Machine-learning estimates, not calculations

surrogate r²SCAN run on zirconium oxide ZrO2 [P42/nmc], diffusion of the Se_{O}-V_{O} complex, tetragonal, 2+ charge state finished: migration barrier = 1.85 eV